According to ML-r2SCAN shifted to the HSE06 gap, CaBaNF [R3m] has a predicted absorption threshold measured from the band-gap energy of 0.17 eV. At the ML-r2SCAN+rVV10 shifted to the HSE06 gap level, C14Li18N4O2 [P-1] shows a predicted absorption threshold measured from the band-gap energy of 0.22 eV. According to ML-r2SCAN shifted to the HSE06 gap, ZnPdV2O8 [P-3] has a predicted absorption threshold measured from the band-gap energy of 0.11 eV. At the ML-r2SCAN+rVV10 shifted to the HSE06 gap level, C13H14Br2 [P-1] shows a predicted absorption threshold measured from the band-gap energy of 0.08 eV. According to ML-r2SCAN shifted to the HSE06 gap, Cs2NaAcF6 [Fm-3m] has a predicted absorption threshold measured from the band-gap energy of 0.17 eV. According to ML-r2SCAN+rVV10 shifted to the HSE06 gap, C13H13Cl3P2O2 [P-1] has a predicted absorption threshold measured from the band-gap energy of 0.06 eV. According to ML-r2SCAN shifted to the HSE06 gap, Li8N2Se [I4_1md] has a predicted absorption threshold measured from the band-gap energy of 0.16 eV. At the ML-r2SCAN+U shifted to the HSE06 gap level, Ca2PbAsF8 [Pmmm] shows a predicted absorption threshold measured from the band-gap energy of 0.37 eV. At the ML-r2SCAN+rVV10 shifted to the HSE06 gap level, C7H5AlCl2O2 [P-1] shows a predicted absorption threshold measured from the band-gap energy of 0.06 eV. According to ML-r2SCAN+rVV10 shifted to the HSE06 gap, C13H8F2N4Se [C2/c] has a predicted absorption threshold measured from the band-gap energy of 0.05 eV. According to ML-r2SCAN+rVV10 shifted to the HSE06 gap, NbCu2LiSe4 [Ama2] has a predicted absorption threshold measured from the band-gap energy of 0.33 eV. At the ML-r2SCAN+rVV10 shifted to the HSE06 gap level, LaAgSb2O5 [P422] shows a predicted absorption threshold measured from the band-gap energy of 0.21 eV. According to ML-r2SCAN shifted to the HSE06 gap, SrGaPO [P63mc] has a predicted absorption threshold measured from the band-gap energy of 0.17 eV. According to ML-r2SCAN+rVV10 shifted to the HSE06 gap, Ga2SbSe4 [P4/nnc] has a predicted absorption threshold measured from the band-gap energy of 0.14 eV. At the ML-r2SCAN+rVV10 shifted to the HSE06 gap level, InPSe3S [P-1] shows a predicted absorption threshold measured from the band-gap energy of 0.38 eV. At the ML-r2SCAN+rVV10 shifted to the HSE06 gap level, C8H14N2O7 [P-1] shows a predicted absorption threshold measured from the band-gap energy of 0.09 eV.